Sr2La2Ge15 [R-3m]; ML-r²SCAN; lowest plasmon frequency: 14.4 eV